Estimated by a model fitted to DFT

TaN(101̄0) [P6̄2m]/cubic FeRh(100) junction; surrogate r2SCAN+rVV10; work of separation 4.84 J m-2